Surrogate-model predictions

P213 RuSi(100) grown on R-3c ZnCO3(10-14); ML-predicted r2SCAN+rVV10; work of separation W_sep 0.66 J/m2